These calculated values have been blurred a little, so none is exact

Task: estimate the approximate HSE06 result for a Si vacancy complexed with an interstitial F atom in zinc blende SiGe (ordered alloy structure) (remark: v_Si–F_i(0) can rearrange into a lower defect; v_Si–F_i(-1) can rearrange into a lower defect).
Answer: trap level E<sub>t</sub> − E<sub>v</sub> (0/1-) 1.12 eV